Calculated results with some random noise added

{"compound": "α-Al2O3", "system": "In on the Al site paired with a Al vacancy in charge state -3", "method": "approximate r2SCAN", "long-range migration barrier (in all three dimensions) [eV]": 2.71}
{"compound": "cubic BN", "system": "-4 state of substitutional Zn on the B sublattice diffusing with a B vacancy", "method": "approximate r2SCAN", "remark": "The guest and the vacancy have formal charges of one sign, so they may repel, and be kept together only by the definition", "migration barrier (in all three dimensions) [eV]": 3.41}